According to ML-r2SCAN+rVV10, the Ir(001)–In2O3(11−20) (corundum structure) interface (remark: this method failed a lab check) has a W_sep of 2.3 J m⁻².

According to ML-r2SCAN+rVV10, the Al(001)–HfN(110) (rock salt structure) interface (remark: this method failed a lab check) has a W_sep of 2.9 J m⁻².